# Output of a DFT surrogate for real and hypothetical materials (not simulated directly)

When double-layer NbFeTe4 is calculated with ML-r²SCAN+rVV10 (remark: this method failed a lab check), the work of adhesion is 0.365 J/m2.